- Sr₂OS in Pmn2₁, no. 31: ML-r2SCAN+rVV10 and r2SCAN conduction-band polaron mass 0.79 mₑ
- SrPbS₄O₁₄ in Pc, no. 7: ML-r2SCAN+rVV10 stiffness coefficient c11 64 GPa
- CaAuScPo₃ in P2₁/m, no. 11: ML-r2SCAN+rVV10 stiffness coefficient c33 60 GPa
- Ag₂MgGeTe₂S₂ in C2, no. 5: ML-r2SCAN + spin-orbit coupling linear spin-splitting coefficient of the conduction band 0.5587 eV Å
- Cs2PuO3 in C2/m: ML-DFT-r2SCAN VB1–VB2 splitting in the spin channel of the VBM 0.053 eV
- SrKO(MnO₄) in C2/c, no. 15: ML-DFT-r2SCAN Θ_D 273 K
- Na3Ti6O14 in Pm: ML-r2SCANh, of the electrons alone, at long wavelengths n 2.07
- Ba₆Sr₂Ce₁₆Mn₃₃Ru₁₁ in P3̄m1, no. 164: ML-DFT-r2SCAN magnetization M 0.002 μ_B/atom